Estimates, from a fitted model

# ML-estimated band gap [eV]
V2Ga6Ni3O17 = 2.45
In0.97Ga0.03As [F-43m] = 0.44
BP0.2As0.8 = 1.88
VY2P2O7 = 2.36
Ga3As2P = 1.83
Au0.1Cr1.9O3 = 2.55
RbTb2AgSe4 = 1.75
Al0.61Ga0.39Sb = 1.32
Hf0.98Sn0.02O2 [P2_1/c] = 5.74
Fe0.96As0.04S1.33 [C2/m] = 0.64
NaSm(SbS3)2 = 1.56
Li3.84C0.16SrN2 = 1.78
Ba2LaAlTe5 = 1.53
SrSc2O4 = 5.49
BaNaF3 = 10.09
NdYO3 = 5.39
AgCo(TeO4)2 [C2/m] = 1.84
Y2HgSe4 = 1.30
Kr0.9Cr0.1 = 7.15
HoKSe2 = 3.17
Be0.75Ga1.995Nd0.105Ag0.2Te4 = 1.21
Na3B6Cl0.98I0.02O10 = 6.48
MgH6 = 7.78
Sm0.95Pr0.05O3H3 = 5.44